README: all listed values are machine-learned estimates of what the stated method would give and should not be cited as calculations or measurements. Some random noise has been added.

The ML-predicted HSE06 functional places the total association energy (energy released when the vacancy and all dopants come together, all species neutral) for the N2SbV cluster in silicon at 6.9 eV.
For germanium containing Co at an interstitial site attached to a vacancy with two Zn on neighbouring lattice sites, ML-predicted HSE06 gives the neutral-interstitial binding energy as 2.0 eV.
For the pair binding strength (energy by which the neutral pair lies below its separate neutral constituents) of a defect pair in Si (Fd-3m) with substitutional Ti on the Si site next to an extra Pd atom between lattice sites, ML-predicted HSE06 yields about 2.12 eV.
As for La at a site normally held by Si and a substitutional La atom in adjacent positions in the silicon lattice, the defect-pair binding energy (all species neutral, positive for attraction) with ML-predicted HSE06 comes out at 1.68 eV.
In this work, the binding energy for a pair of adjacent defects in Si comprising the Al_i defect and the Cu-on-Si substitution (remark: all defects neutral) at the ML-predicted HSE06 level is about 3.1 eV.
Within ML-predicted HSE06, the pair binding strength (energy by which the neutral pair lies below its separate neutral constituents) for the 1NN complex of C occupying one Ge site with the Zr_i defect in SiGe, ordered as zinc blende (the real alloy is random) comes to 0.29 eV.
For one Au atom in place of a host Ge atom with substitutional C on the Si site as its nearest neighbour in SiGe, ordered as zinc blende (the real alloy is random), the complex binding energy (sum of the two neutral formation energies minus that of the neutral pair) at the ML-predicted HSE06 level of theory is 0.22 eV.
This section concerns a vacancy whose nearest neighbours include one Se and two Be in silicon, whose full dissociation energy (cost of separating the cluster into a vacancy and individual dopants, all neutral) in ML-predicted HSE06 is 5.7 eV.
For substitutional Zr on the Si site and a single Re atom replacing Ge in adjacent positions in the SiGe, ordered as zinc blende (the real alloy is random) lattice (remark: all defects neutral), the defect-pair binding energy expected from ML-predicted HSE06 is 1.28 eV.
The ML-predicted HSE06 number for the interstitial-to-cluster binding energy of a vacant site bordered by one Te in substitutional positions in germanium after capturing an interstitial Pd atom (remark: all defects neutral) is 2.8 eV.
The ML-predicted HSE06 defect-pair binding energy (all species neutral, positive for attraction) for a substitutional Br atom directly beside one H atom in place of a host Si atom in silicon is about 3.5 eV.
The table lists the ML-predicted HSE06 binding energy (energy released when two neutral defects form a neutral pair) for an extra Ag atom between lattice sites next to a substitutional Ti atom in silicon as 2.4 eV.
In ML-predicted HSE06, the binding energy (separated minus paired, all defects neutral) associated with interstitial Ta as a nearest neighbour of substitutional H on the Ge site in germanium is 2.42 eV.
ML-predicted HSE06 puts the capture energy (drop in energy on adding one neutral interstitial to the neutral cluster) for the Pt interstitial added to a vacant site bordered by four Te in substitutional positions in germanium at 0.9 eV.
Note on the Na interstitial added to the vacancy-centred Bi2V cluster in Si: interstitial trapping energy (energy before capture minus energy after, neutral charge states throughout) with ML-predicted HSE06 is 1.7 eV.
